Machine-learning estimates for real and hypothetical materials.

Calculations on IrCo2Zr3 (P4/mmm, #123) with ML-r²SCAN yield a plasma frequency of 4.09 eV.
Calculations on Ca3Zn8Ga (R3m) with ML-r²SCAN yield a plasma frequency of 4.55 eV.
With ML-r²SCAN, we obtain for HoCu2Ge2 (I4/mmm) a plasma frequency of 4.81 eV.
With ML-r²SCAN+rVV10, from the Fermi surface, we obtain for In3Nb2TeO7 (P2/c, #13) a mean plasma frequency of 2.52 eV.